Formula, Symmetry, Functional, Spin-splitting coefficient αCB [eV Å]
Ge2 H1 K1 O5, "C2/m, #12", ML-r2SCAN with spin–orbit coupling, 0.0000
Ge22H20CaN6O10, P-1, ML-r2SCAN with spin–orbit coupling, 0.0000
F1 Ni2 O3 Rh1, "Fm-3m, #225", ML-r2SCAN with spin–orbit coupling, 0.0000
Ge6 H8 O5, "Pc, #7", ML-r2SCAN with spin–orbit coupling, 0.1238
F1 La1 Se1, "P63/mmc, #194", ML-r2SCAN with spin–orbit coupling, 0.0000
Si2BiTe6P, R3, ML-r2SCAN with spin–orbit coupling, 0.9172
sphene (CaTiSiO5), "C2/c, #15", ML-r2SCAN with spin–orbit coupling, 0.0000
Mn1 Rb2 S3, "Cmce, #64", ML-r2SCAN with spin–orbit coupling, 0.0000
C12H10ClInLi2, "P-1, #2", ML-r2SCAN with spin–orbit coupling, 0.0000
As2 Ga2 O1, "R-3m, #166", ML-r2SCAN with spin–orbit coupling, 0.0000
CsAl3(SO4)2(OH)6, R-3m, ML-r2SCAN with spin–orbit coupling, 0.0000
Na3 Pa1 Se6 Zn2, "C2/m, #12", ML-r2SCAN with spin–orbit coupling, 0.0000
Br6 Cs1 Ta1, "R-3, #148", ML-r2SCAN with spin–orbit coupling, 0.0000
LiHgPuO5, C2/m, ML-r2SCAN with spin–orbit coupling, 0.0000
Fr3SrTl3Zn3Sn3Br20, Cm, ML-r2SCAN with spin–orbit coupling, 0.3553
Na3 Rb1 Se6 V4, "C2/m, #12", ML-r2SCAN with spin–orbit coupling, 0.0000